Values estimated by a neural network for possibly hypothetical materials (not calculations):

glassy ZrCaOx (Zr:Ca = 89:11) by ML-r2SCAN (remark: a learned potential made the glass) -> static relative permittivity 22.8